Hf6InAl (P4/mmm) was studied in ML-r2SCAN, where its ρ0λ along the best axis equals 16.0 ×10⁻¹⁶ Ω m².

Ca4Bi2O(001) [I4/mmm]/BiVO4(010) [C2/c] was studied in ML-r²SCAN+rVV10 with HSE06 band edges, where its conduction band step from BiVO4 to Ca4Bi2O equals 1.21 eV.

cubic N3Mo (Fm-3m) was studied in ML-r2SCAN, where its phonon free energy at 600 K equals -9 meV per atom.

Within ML-r²SCAN+U, Mg3NiO4 (I4/mmm) is found to have a maximum local moment m_max of 1.69 μB.

Zn4Ga3P4Pd9 (P-1) was studied in ML-r2SCAN, where its ρ0λ along the best axis equals 16.4 ×10⁻¹⁶ Ω m².

Within ML-r2SCAN, orthorhombic Sn8NiSr4 (Pmm2) is found to have a real part of the dielectric constant at a wavelength of 633 nm of -7.2.

Within ML-r²SCAN+rVV10 and r²SCAN, Y5Ga2AgSe4S7 (P1) is found to have a peak electromechanical coupling k² of the shear thickness mode of 1.7 %.

Within ML-HSE06 with spin–orbit coupling, the AlAs0.5P0.25Sb0.25/Ga0.4375Al0.5625As heterojunction, strained to GaAs (110) is found to have an estimated energy gap of AlAs0.5P0.25Sb0.25 of 1.42 eV.

Within ML-r2SCAN, Ba2GaOsO6 (Fm-3m) is found to have a heat of formation with spin-orbit effects included of -2.31 eV per atom.

trigonal CeLiRbCl6 (P-31c) was studied in ML-r²SCAN+rVV10, where its ρ equals 2.67 g/cm³.

Within ML-r²SCAN+rVV10, ScZn2BiTe5 (Pnma) (at 300 K) is found to have a specific-heat-weighted anharmonic phonon linewidth in percent of frequency of 2.54.

monoclinic TaZnLaCaO6 (Pc) was studied in ML-r2SCAN, where its amorphous limit of the lattice thermal conductivity equals 1.25 W m-1 K-1.